Estimates from a network trained on simulations for known or invented materials (not simulated directly).

ML-r2SCAN+U run on SrCoPoO5 (C2/c, no. 15) finished: B0 = 93 GPa
ML-DFT (r2SCAN) run on Y3PdAl3As2 (P-62m, no. 189) finished: B0 = 94 GPa
ML-DFT (r2SCAN) run on eulytite (bismuth orthosilicate) finished: B0 = 65 GPa
ML-r2SCAN+rVV10 run on La2Ni2Ru (Immm, no. 71) finished: B0 = 95 GPa